ML-r2SCAN+rVV10 predicts that ZnSe (100) [F-43m] with a CuTe (001) [Pmmn] overlayer (remark: this method failed a lab check) has an ideal work of separation of 0.31 J/m^2.
ML-r2SCAN+rVV10 gives SrSiO3 (11-1) [C2/c] with a PtSn (10-10) [P63/mmc] overlayer (remark: this method failed a lab check) an ideal work of separation of 0.62 J/m^2.
ML-r2SCAN+rVV10 gives P-3m1 BaMg2Sb2(0001) on R-3c Ga2O3(01-12) (remark: this method failed a lab check) an ideal work of separation of 1.40 J/m^2.
ML-r2SCAN+rVV10 gives PdSb2 (111) [Pa-3] with a ThSe2 (001) [Pnma] overlayer, coincidence cell 2 (remark: this method failed a lab check) an ideal work of separation of 1.25 J/m^2.
ML-r2SCAN+rVV10 predicts that P4/nmm LiOH(001) on P4/mmm Ba2Nb5O9(001) (remark: this method failed a lab check) has an ideal work of separation of 0.96 J/m^2.
ML-r2SCAN+rVV10 gives TiSb2 (110) [I4/mcm] with a TiC (100) [Fm-3m] overlayer (remark: this method failed a lab check) an ideal work of separation of 1.65 J/m^2.
ML-r2SCAN+rVV10 gives YCuS2 (100) [Pnma] with a CrO2 (110) [P42/mnm] overlayer (remark: this method failed a lab check) an ideal work of separation of 1.46 J/m^2.
ML-r2SCAN+rVV10 predicts that R-3m KErS2(10-14) on F-43m BP(111)A, fit 3 (remark: this method failed a lab check) has an ideal work of separation of 1.04 J/m^2.
ML-r2SCAN+rVV10 predicts that AlGaN2 (110) [Pmc21] [wurtzite (10-10)] with an YSi2 (11-20) [P6/mmm] overlayer, coincidence cell 3 (remark: this method failed a lab check) has an ideal work of separation of 1.72 J/m^2.
ML-r2SCAN+rVV10 gives W (110) [Im-3m] with an YCu5 (0001) [P6/mmm] overlayer, coincidence cell 4 (remark: this method failed a lab check) an ideal work of separation of 4.17 J/m^2.
ML-r2SCAN+rVV10 gives ZnPtF6 (01-12) [R-3] with a TiN (100) [Fm-3m] overlayer (remark: this method failed a lab check) an ideal work of separation of 2.16 J/m^2.
ML-r2SCAN+rVV10 predicts that Zn2SiO4 (21-31) [R-3] with a Pd2Si (11-21) [P-62m] overlayer (remark: this method failed a lab check) has an ideal work of separation of 1.50 J/m^2.